Machine-learning estimates, not calculations

At the surrogate r2SCAN+rVV10 level, P63/mmc Mg(10-11) on I4/mmm WSi2(001) shows a work of separation (WoS) of 2.1 J m⁻².